{"formula": "Ni3B/H-terminated diamond(001) stack", "xc": "ML-r2SCAN", "areal energy density of the interface [J/m^2]": 2.52}
{"formula": "PdCoO2 on GaN(10-10)", "xc": "ML-r2SCAN", "areal energy density of the interface [J/m^2]": -0.45}
{"formula": "Hf5Ge3 on AlN(000-1)", "xc": "ML-r2SCAN", "areal energy density of the interface [J/m^2]": 2.17}
{"formula": "PtIn2 on SiGe(001)", "xc": "ML-r2SCAN", "areal energy density of the interface [J/m^2]": 0.79}
{"formula": "Sr on diamond(111)", "xc": "ML-r2SCAN", "areal energy density of the interface [J/m^2]": 3.20}
{"formula": "Pd on 3C-SiC(001)", "xc": "ML-r2SCAN", "areal energy density of the interface [J/m^2]": -0.37}
{"formula": "CaSi on O-terminated diamond(001)", "xc": "ML-r2SCAN", "areal energy density of the interface [J/m^2]": -4.26}
{"formula": "TiSb/AlGaN2(0001) stack", "xc": "ML-r2SCAN", "areal energy density of the interface [J/m^2]": 0.10}
{"formula": "ErGa2/Si(110) stack, with interfacial S", "xc": "ML-r2SCAN", "areal energy density of the interface [J/m^2]": 0.29}
{"formula": "YIr2/Si(001) stack, with interfacial Bi", "xc": "ML-r2SCAN", "areal energy density of the interface [J/m^2]": 0.17}
{"formula": "Rh2Si on GaAs(110)", "xc": "ML-r2SCAN", "areal energy density of the interface [J/m^2]": 0.94}
{"formula": "Nb3Au/diamond(111) stack", "xc": "ML-r2SCAN", "areal energy density of the interface [J/m^2]": 3.08}
{"formula": "PtGa2/CdSe(10-10) stack", "xc": "ML-r2SCAN", "areal energy density of the interface [J/m^2]": 0.67}
{"formula": "ScAg on GaN(10-10)", "xc": "ML-r2SCAN", "areal energy density of the interface [J/m^2]": -1.49}
{"formula": "Hf2Pd/AlAs(001) stack", "xc": "ML-r2SCAN", "areal energy density of the interface [J/m^2]": 0.54}
{"formula": "Ti3Pd5/6H-SiC(000-1) stack", "xc": "ML-r2SCAN", "areal energy density of the interface [J/m^2]": 1.49}
{"formula": "GdB6/Si(110) stack", "xc": "ML-r2SCAN", "areal energy density of the interface [J/m^2]": 1.34}
{"formula": "TiPt8/AlGaN2(000-1) stack", "xc": "ML-r2SCAN", "areal energy density of the interface [J/m^2]": 1.05}
{"formula": "PdGa5/AlSb(001) stack", "xc": "ML-r2SCAN", "areal energy density of the interface [J/m^2]": 0.36}
{"formula": "YS/H-terminated diamond(111) stack", "xc": "ML-r2SCAN", "areal energy density of the interface [J/m^2]": -0.42}
{"formula": "WC/GaP(110) stack", "xc": "ML-r2SCAN", "areal energy density of the interface [J/m^2]": 2.38}
{"formula": "ZrRh3/InAlAs2(001) stack", "xc": "ML-r2SCAN", "areal energy density of the interface [J/m^2]": 0.27}
{"formula": "Zr2Si/Ga2AsSb(110) stack", "xc": "ML-r2SCAN", "areal energy density of the interface [J/m^2]": 0.45}
{"formula": "Y2Au/AlGaN2(0001) stack", "xc": "ML-r2SCAN", "areal energy density of the interface [J/m^2]": -0.10}
{"formula": "Hf2Si/AlGaN2(0001) stack", "xc": "ML-r2SCAN", "areal energy density of the interface [J/m^2]": -0.63}
{"formula": "Ti3Sb/Si(001) stack", "xc": "ML-r2SCAN", "areal energy density of the interface [J/m^2]": 0.22}
{"formula": "Ta5B6/H-terminated diamond(110) stack", "xc": "ML-r2SCAN", "areal energy density of the interface [J/m^2]": 2.08}
{"formula": "Ca2N/AlGaAs2(001) stack", "xc": "ML-r2SCAN", "areal energy density of the interface [J/m^2]": -0.61}
{"formula": "Yb/4H-SiC(0001) stack", "xc": "ML-r2SCAN", "areal energy density of the interface [J/m^2]": 1.08}
{"formula": "ScZn/BeTe(110) stack", "xc": "ML-r2SCAN", "areal energy density of the interface [J/m^2]": -0.34}
{"formula": "Fe on AlN(0001)", "xc": "ML-r2SCAN", "areal energy density of the interface [J/m^2]": 4.61}
{"formula": "NiSi/SiGe(110) stack", "xc": "ML-r2SCAN", "areal energy density of the interface [J/m^2]": 1.36}